tetragonal NbCo3Ga2 [P4/mmm]
functional: ML-r2SCAN
modulus of rigidity (G): 92 GPa

monoclinic MoO(TeO4) [P2_1/m]
functional: ML-r2SCAN+U
modulus of rigidity (G): 26.5 GPa

tetragonal K28Sn2HgAs16P7 [I-42d]
functional: ML-r2SCAN+rVV10
modulus of rigidity (G): 11.9 GPa

monoclinic CaAs5 [P2_1/m]
functional: ML-r2SCAN+rVV10
modulus of rigidity (G): 22.7 GPa

tetragonal Ca2Ga3Al4Ge [P-4m2]
functional: ML-r2SCAN
modulus of rigidity (G): 26.7 GPa

orthorhombic Ca3CrN4 [Pnma]
functional: ML-r2SCAN
modulus of rigidity (G): 43.0 GPa

monoclinic Hf2NiGe2 [C2/m]
functional: ML-r2SCAN
modulus of rigidity (G): 81 GPa

Tb2MnFe3 [Immm]
functional: ML-r2SCAN
modulus of rigidity (G): 36.5 GPa